According to ML-r²SCAN, Hf<sub>6</sub>OV (space group R-3, No. 148) has a transverse sound speed of 2.3 km/s. According to ML-r²SCAN, Sc<sub>3</sub>AlInSb<sub>4</sub> (space group P-6m2, No. 187) has a transverse sound speed of 2.2 km/s. At the ML-r²SCAN level, Cu<sub>2</sub>Ca<sub>3</sub>HfS<sub>8</sub> (space group Pmna, No. 53) shows a transverse sound speed of 2.6 km/s. At the ML-r²SCAN level, CoSc<sub>2</sub>Cu (space group R-3m, No. 166) shows a transverse sound speed of 2.9 km/s. According to ML-r²SCAN, SrZnHfO<sub>4</sub> (space group Cmcm, No. 63) has a transverse sound speed of 2.9 km/s. At the ML-r²SCAN level, LiLaAl40Pd21 (space group Pnma) shows a transverse sound speed of 3.1 km/s. According to ML-r²SCAN, LaPt<sub>2</sub> (space group Fd-3m, No. 227) has a transverse sound speed of 2.1 km/s. According to ML-r²SCAN, NaHf<sub>2</sub>BO<sub>2</sub> (space group P-3m1, No. 164) has a transverse sound speed of 3.2 km/s.